Neural-network predictions for possibly hypothetical materials:

According to ML-r²SCAN, Mg3NiPd2In3 (space group P-62m) has a solar energy absorption of an opaque layer of 29 %.
According to ML-r²SCAN, Sr2Cd2CuIrO8 (space group P21/c) has a θ_Debye of 367 K.
According to ML-r²SCAN+rVV10, Be3Zn3Se2S4 (space group Cc) has a predicted direct band gap of 3.4 eV.
At the ML-r²SCAN+U shifted to the HSE06 gap level, CaCr(PO4)2 (space group C2/m) shows a refractive index in the long-wavelength limit of 2.0.